Machine-learning estimates, not calculations

1. wurtzite GaN (space group P6₃mc), interstitial Ag (Agᵢ) diffusion, q=+1: ML-r²SCAN migration barrier 0.72 eV
2. zincblende CdTe (space group F-43m), interstitial Ca (Caᵢ) diffusion, q=+2: ML-r²SCAN migration barrier 0.91 eV
3. bixbyite In₂O₃ (space group Ia-3), Ni-Be pair (Niᵢ–Be_In): ML-predicted HSE binding energy of the complex for Be_In (q = 0) + Niᵢ (q = +2) → (Be_In–Niᵢ) (q = +2) (positive = bound) 1.04 eV
4. ZrSiO₄ (space group I4₁/amd), W-Ge pair (WZr–GeZr): surrogate HSE binding energy of the complex for Ge_Zr (q = -1) + W_Zr (q = 0) → (Ge_Zr–W_Zr) (q = -1) (positive = bound) 0.4 eV